Neural-network predictions for real and hypothetical materials (not calculations).

compound & symmetry & case & theory & remark & result \\
\hline
monolayer InSe on Sc(0001) & - & - & ML-r2SCAN+rVV10 & - & unrelaxed work of separation 5.6 J/m² \\
β-Al0.5In0.5GaO3/β-Al0.5In0.25Ga1.25O3 on β-AlIn0.25Ga0.75O3(010) & - & - & an ML model of a dielectric-dependent hybrid + SOC & this method failed a lab check & hole barrier from the first layer into the second 0.1 eV \\
amorphous 73.4TeO$_2$·26.6La$_2$O$_3$ & - & - & ML-DFT (r2SCAN) & a learned potential made the glass & static dielectric constant 18 \\
CsRbGa$_2$O$_4$ & Pbca & Co interstitial defect, under the most favorable growth conditions for the defect & ML-r2SCAN with HSE06 band edges & further charges may be stable & formation energy with Fermi level in mid gap 1.7 eV \\
LaMgVZnO$_6$ & R3m & - & ML-hybrid DFT (HSE06) & - & electronic permittivity 4.3 \\
IrSe2 & R3m & (01-12) surface & ML-DFT (r2SCAN) & - & surface energy 0.6 J/m2 \\
cubic TaIr$_3$ (110)/hexagonal CdSe (11$\bar{2}$0) stack & - & - & ML-r2SCAN+rVV10 with HSE06 band edges & this method failed a lab check & electron barrier -0.1 eV \\
Ca2CuGa & Pmc21 & (102) surface & ML-r2SCAN+rVV10 & - & work function 3.0 eV \\
Al0.125Ga0.875As0.8125Sb0.1875/InAs on Al0.125Ga0.875Sb(110) & - & - & ML-HSE06 + SOC & this method failed a lab check & hole barrier from the first layer into the second 0.3 eV \\
InAlAs (In fraction 0.75)/In$_{0.125}$Al$_{0.75}$Ga$_{0.125}$As$_{0.125}$Sb$_{0.875}$ interface (substrate: InAs(001)) & - & - & ML-HSE06 + SOC & this method failed a lab check & electron barrier from the first layer into the second 1.1 eV \\
TaRe on amorphous SiO2 & - & - & ML-DFT (r2SCAN) & a learned potential made the glass; this method failed a lab check & effective work function 4.1 eV \\
MgZn4Se5 & I-4 & temperature: 300 & ML-DFT (r2SCAN) & - & mean lattice thermal conductivity with one isotope of each element at 300 K by the Boltzmann equation in r2SCAN 15 W/(m K) \\